Cr3Si/O-terminated diamond (110) Schottky junction by ML-DFT (r2SCAN) → specific interfacial energy -1.39 J/m²
ZrNi3/ZnTe (001) Schottky junction by ML-DFT (r2SCAN) → specific interfacial energy 0.92 J/m²
Hf5Si3/AlSb (001) Schottky junction by ML-DFT (r2SCAN) → specific interfacial energy 0.88 J/m²
HfCo2 on AlN(000-1) by ML-DFT (r2SCAN) → specific interfacial energy 2.09 J/m²
Cu3Se2/AlGaN2 (000-1) Schottky junction by ML-DFT (r2SCAN) → specific interfacial energy 1.67 J/m²
VAu2 on GaN(000-1) by ML-DFT (r2SCAN) → specific interfacial energy 1.22 J/m²
FeNi3/SiGe (001) Schottky junction by ML-DFT (r2SCAN) → specific interfacial energy 0.63 J/m²
LaZn4/O-terminated diamond (110) Schottky junction by ML-DFT (r2SCAN) → specific interfacial energy -1.31 J/m²
VZn3/AlAs (001) Schottky junction by ML-DFT (r2SCAN) → specific interfacial energy 0.97 J/m²
WB2/Ge (110) Schottky junction by ML-DFT (r2SCAN) → specific interfacial energy 1.72 J/m²
Zr3Ir on BP(110) by ML-DFT (r2SCAN) → specific interfacial energy 0.12 J/m²
TiNi on ZnSe(110) by ML-DFT (r2SCAN) → specific interfacial energy 0.22 J/m²
Hf5Sn3/diamond (001) Schottky junction by ML-DFT (r2SCAN) → specific interfacial energy 3.24 J/m²
VSi2 on GaN(10-10) by ML-DFT (r2SCAN) → specific interfacial energy 2.00 J/m²
Ga/Ga2AsSb (001) Schottky junction by ML-DFT (r2SCAN) → specific interfacial energy 0.55 J/m²
VNi2 on SiGe(001) by ML-DFT (r2SCAN) → specific interfacial energy 0.21 J/m²
RhBi2/CdZnTe2 (001) Schottky junction by ML-DFT (r2SCAN) → specific interfacial energy 0.60 J/m²
Pt3Zn/4H-SiC (0001) Schottky junction by ML-DFT (r2SCAN) → specific interfacial energy 0.02 J/m²
ScRu/β-Ga2O3 (001) Schottky junction by ML-DFT (r2SCAN) → specific interfacial energy -2.19 J/m²
Er3Si5/c-BN (001) Schottky junction by ML-DFT (r2SCAN) → specific interfacial energy 2.86 J/m²
CaAu5/6H-SiC (000-1) Schottky junction by ML-DFT (r2SCAN) → specific interfacial energy 1.16 J/m²
Na/BeTe (001) Schottky junction by ML-DFT (r2SCAN) → specific interfacial energy -1.90 J/m²
V3B2/Cd2SeTe (110) Schottky junction by ML-DFT (r2SCAN) → specific interfacial energy 1.67 J/m²
NbRh3/H-terminated diamond (111) Schottky junction by ML-DFT (r2SCAN) → specific interfacial energy 1.37 J/m²
HfB2/Ge (110) Schottky junction by ML-DFT (r2SCAN) → specific interfacial energy 1.88 J/m²
CrSi/Si (111) Schottky junction by ML-DFT (r2SCAN) → specific interfacial energy 1.40 J/m²
Mg2Y/BP (001) Schottky junction by ML-DFT (r2SCAN) → specific interfacial energy -0.11 J/m²
Yb on 6H-SiC(000-1) by ML-DFT (r2SCAN) → specific interfacial energy 1.13 J/m²
Nb3Pt/InAlAs2 (001) Schottky junction by ML-DFT (r2SCAN) → specific interfacial energy 0.74 J/m²
NbRh3/SiGe (110) Schottky junction by ML-DFT (r2SCAN) → specific interfacial energy -0.43 J/m²
ScNi/3C-SiC (110) Schottky junction by ML-DFT (r2SCAN) → specific interfacial energy 1.24 J/m²
Ti2Ga3/α-Ga2O3 (11-20) Schottky junction by ML-DFT (r2SCAN) → specific interfacial energy -1.28 J/m²